Estimates, from a fitted model

Working with europium zinc silicide (EuZn₄Si₈)? Remember its ML-estimated second-order elastic constant C11 is 110 GPa. IIRC the ML-estimated highest phonon frequency of potassium lithium phosphide (K₂LiP) is around 476 cm⁻¹.